Approximate values from a learned model for materials that may not exist:

We ran ML-r²SCAN on Ta4LaSe5 [No. 12] and found that its R at λ = 550 nm is 43 %. When Ti2NbPt9 [No. 123] is calculated with ML-r²SCAN, the R at λ = 550 nm is 60 %.